CaLa<sub>3</sub>Ni in No. 1 by ML-r²SCAN, quasi-harmonic to first order → r²SCAN orientation-averaged coefficient of linear thermal expansion at 300 K 12 ppm/°C
Nb<sub>12</sub>ZnAl<sub>3</sub> in No. 47 by ML-r²SCAN, quasi-harmonic to first order → r²SCAN orientation-averaged coefficient of linear thermal expansion at 300 K 7 ppm/°C
perovskite calcium stannate by ML-r2SCAN meta-GGA → mean linear CTE at 300 K 8 ppm/°C
Ba<sub>4</sub>Zn<sub>23</sub> in No. 189 by ML-r²SCAN, quasi-harmonic to first order → r²SCAN orientation-averaged coefficient of linear thermal expansion at 300 K 22 ppm/°C
Hf<sub>5</sub>BN<sub>4</sub> in No. 87 by ML-r2SCAN meta-GGA → mean linear CTE at 300 K 6 ppm/°C
Y<sub>2</sub>NiAuAl<sub>6</sub> in No. 99 by ML-r²SCAN, quasi-harmonic to first order → r²SCAN orientation-averaged coefficient of linear thermal expansion at 300 K 11 ppm/°C
NiPtZn in No. 12 by ML-r²SCAN, quasi-harmonic to first order → r²SCAN orientation-averaged coefficient of linear thermal expansion at 300 K 12 ppm/°C
iron(III) selenate (Fe<sub>2</sub>(SeO<sub>4</sub>)<sub>3</sub>) in No. 148 by ML-r2SCAN meta-GGA → mean linear CTE at 300 K 10 ppm/°C
ReC4O4Cl in P21/c by ML-r²SCAN, quasi-harmonic to first order → r²SCAN orientation-averaged coefficient of linear thermal expansion at 300 K 23 ppm/°C
CaPd<sub>2</sub> in No. 227 by ML-r²SCAN, quasi-harmonic to first order → r²SCAN orientation-averaged coefficient of linear thermal expansion at 300 K 13 ppm/°C
HfIr in Cmcm by ML-r²SCAN, quasi-harmonic to first order → r²SCAN orientation-averaged coefficient of linear thermal expansion at 300 K 7 ppm/°C
SrAgGa2 in Cmcm by ML-r2SCAN meta-GGA → mean linear CTE at 300 K 19 ppm/°C
ScTi<sub>2</sub>ZrC in No. 140 by ML-r²SCAN, quasi-harmonic to first order → r²SCAN orientation-averaged coefficient of linear thermal expansion at 300 K 6 ppm/°C
Nb<sub>5</sub>CuTe<sub>4</sub> in No. 108 by ML-r2SCAN meta-GGA → mean linear CTE at 300 K 12 ppm/°C
ScHfP<sub>2</sub> in No. 166 by ML-r²SCAN, quasi-harmonic to first order → r²SCAN orientation-averaged coefficient of linear thermal expansion at 300 K 9 ppm/°C
NiPd<sub>2</sub> in No. 63 by ML-r²SCAN, quasi-harmonic to first order → r²SCAN orientation-averaged coefficient of linear thermal expansion at 300 K 13 ppm/°C